Estimated by a model fitted to DFT

We ran ML-r²SCAN+rVV10 on a film of F-43m ScNiBi(110) on Immm Na2PtO2(001) and found that its ideal work of separation is 1.03 J/m².

We ran ML-r²SCAN+rVV10 on Im-3m Ta(110) on Cmcm InPO4(001) (remark: this method failed a lab check: work of separation) and found that its ideal work of separation is 2.41 J/m².

We ran ML-r²SCAN+rVV10 on a film of Cccm SrGa2Te4(110) on Pnma SrY2O4(100) and found that its ideal work of separation is 1.09 J/m².

We ran ML-r²SCAN+rVV10 on a film of Cmcm Nb2B3(010) on Fm-3m Ag(100) and found that its ideal work of separation is 2.66 J/m².

When a film of P6_3/mcm Hf5Al3N(10-10) on Im-3m Ta(100) is calculated with ML-r²SCAN+rVV10, the ideal work of separation is 3.89 J/m².

We ran ML-r²SCAN+rVV10 on a film of R-3m Sb(0001) on Fd-3m ZnAl2O4(111) (remark: this method failed a lab check: work of separation) and found that its ideal work of separation is 1.17 J/m².

When P-31m Ta2N(11-2-1) on P-3m1 CaMg2Sb2(10-11) is calculated with ML-r²SCAN+rVV10 (remark: this method failed a lab check: work of separation), the ideal work of separation is 1.4 J/m².

We ran ML-r²SCAN+rVV10 on a film of Pm-3m ScPt3(110) on I4_1md TaAs(103) and found that its ideal work of separation is 3.18 J/m².